Output of a DFT surrogate for known or invented materials (not calculations).

Ce5V3IrSe8 (space group #6) | ML-r²SCAN+rVV10 | ħω_p (max) 1.1 eV